Calculated results with some random noise added

Q: What does approximate HSE06 give for Mn on Ga's site next to interstitial N in wurtzite GaN?
A: The binding energy (positive if they attract) (Fermi level at mid-gap) is 1.81 eV.

Q: What does approximate HSE06 give for the Hf-on-In substitution as a nearest neighbour of a single Zn vacancy in crystalline InGaZnO4, with Ga and Zn ordered in rows (remark: the host may rearrange around Hf_In–v_Zn(+2); a lower state of Hf_In–v_Zn(+2) may be missing; the host may rearrange around v_Zn(+1); a lower state of v_Zn(+1) may be missing)?
A: The stabilization energy of the pair in Hf_In(+1) + v_Zn(+1) → Hf_In–v_Zn(+2) is -0.62 eV.

Task: estimate the approximate HSE06 result for a C_Si substitution paired with a sodium atom at an interstitial site in α-quartz SiO2 (remark: C_Si–Na_i can rearrange into a lower defect).
Answer: pair binding energy at total charge 0 1.8 eV

Q: What does approximate HSE06 give for F at an interstitial site next to Nb at a site normally held by Zr in monoclinic ZrO2 (remark: Nb_Zr–F_i can rearrange into a lower defect; F_i can rearrange into a lower defect)?
A: The energy released by the reaction Nb_Zr(-1) + F_i(-1) → Nb_Zr–F_i(-2) is -0.02 eV.

Q: What does approximate HSE06 give for substitutional Zn on the Si site directly beside In occupying one Si site in silicon?
A: The binding energy (positive if they attract) (In_Si(0) + Zn_Si(0) → In_Si–Zn_Si(0)) is 1.65 eV.

Q: What does approximate HSE06 give for a complex of substitutional Al on the Mg site and Ti substituting for Mg at nearest-neighbour separation in rock-salt MgO?
A: The pair binding energy (Al_Mg(+1) + Ti_Mg(+2) → Al_Mg–Ti_Mg(+3)) is -0.87 eV.

Task: estimate the approximate HSE06 result for a vacancy left by a missing N atom as a nearest neighbour of a single P atom replacing Si in β-Si3N4 (remark: P_Si–v_N can rearrange into a lower defect).
Answer: binding energy (positive if they attract) (P_Si(+1) + v_N(-1) → P_Si–v_N(0)) 2.22 eV

Q: What does approximate HSE06 give for C on N's site next to Ga on Al's site in wurtzite AlN?
A: The energy gain upon C_N(+1) + Ga_Al(0) → C_N–Ga_Al(+1) is 0.5 eV.

Task: estimate the approximate HSE06 result for a Lu atom occupying a Hf site paired with interstitial Li in monoclinic HfO2.
Answer: complex binding energy with E_F at the host's own trapped hole's level -0.02 eV

Q: What does approximate HSE06 give for the nearest-neighbour pair of substitutional N on the C site and the V_Si defect in 3C-SiC [F-43m] (remark: v_Si can rearrange into a lower defect)?
A: The energy gain upon N_C(+1) + v_Si(-1) → N_C–v_Si(0) is 1.64 eV.

Q: What does approximate HSE06 give for a complex of Mg replacing a C atom and interstitial C in diamond (remark: Mg_C–C_i(+2) has rearranged away from the named sites)?
A: The binding energy for E_F pinned at the valence band's top is 8.08 eV.

Q: What does approximate HSE06 give for Si on In's site next to Te on As's site in CuAu-I ordered InGaAs2 (an ordered alloy)?
A: The binding energy with pair and constituents neutral is -0.69 eV.

Q: What does approximate HSE06 give for the Hf_Ga-V_O complex in β-Ga2O3 (remark: Hf_Ga–v_O(+3) has rearranged away from the named sites)?
A: The binding energy (positive if they attract) (Hf_Ga(+1) + v_O(+2) → Hf_Ga–v_O(+3)) is -1.47 eV.

Task: estimate the approximate HSE06 result for a nearest-neighbor pair of Ti in place of one Al atom and Si on the Al site in alpha-Al2O3.
Answer: binding energy (attraction positive) for Si_Al(0) + Ti_Al(-1) → Si_Al–Ti_Al(-1) 0.52 eV

Q: What does approximate HSE06 give for Ta at a site normally held by Mo as a nearest neighbour of substitutional O on the S site in 2H-MoS2?
A: The binding energy of the -1 complex is 0.57 eV.

Task: estimate the approximate HSE06 result for a complex of sulfur on the phosphorus site and sulfur substituting for phosphorus in zinc-blende InP [F-43m].
Answer: complex binding energy for total charge +2 -0.26 eV

Q: What does approximate HSE06 give for Be at a site normally held by B and B occupying one N site side by side in h-BN (remark: B_N–Be_B(+3) may not be converged; B_N(+1) may not be converged)?
A: The defect-pair binding energy for B_N(+1) + Be_B(0) + 2 h⁺ → B_N–Be_B(+3) is 5.63 eV.

Task: estimate the approximate HSE06 result for the Hf_In-Si_In complex in c-In2O3.
Answer: binding energy in the neutral charge state -0.32 eV

Q: What does approximate HSE06 give for a complex of Bi on the Ge site and substitutional C on the Ge sublattice in diamond-cubic Ge [Fd-3m]?
A: The binding energy (positive if they attract) (Bi_Ge(+1) + C_Ge(0) + e⁻ → Bi_Ge–C_Ge(0)) is 0.49 eV.

Q: What does approximate HSE06 give for Mo on W's site next to a vacancy of Se in bulk 2H-WSe2?
A: The binding energy for Mo_W(0) + v_Se(-1) → Mo_W–v_Se(-1) is 0.39 eV.

Q: What does approximate HSE06 give for a Ta atom occupying a Hf site beside a La_Zr substitution in HfZrO4 [Pc] (an ordered alloy)?
A: The energy lowering upon pairing, La_Zr(-1) + Ta_Hf(0) → La_Zr–Ta_Hf(-1) is 0.04 eV.

Task: estimate the approximate HSE06 result for F in place of one O atom paired with substitutional N on the O sublattice in litharge-type SnO.
Answer: equilibrium binding energy at the valence band's top 0.65 eV

Q: What does approximate HSE06 give for a Mg atom occupying a Ga site beside Mg at a Ga site in cubic GaP?
A: The reaction energy gain for Mg_Ga(-1) + Mg_Ga(-1) + h⁺ → Mg_Ga–Mg_Ga(-1) is -0.62 eV.